ML estimates (not calculations).

ML-r²SCAN with hybrid band edges run on a-Nb0.8Si0.2O2.4/InP interface (remark: a learned potential made the glass; this method failed a lab check) finished: conduction band offset (barrier for electrons) = 1.35 eV